Estimates from a network trained on simulations for known or invented materials:

## Rh3Te2 on Ge(110)
ML-r2SCAN with HSE06 band edges results
remark: this method failed a lab check
n-type Schottky barrier: 0.67 eV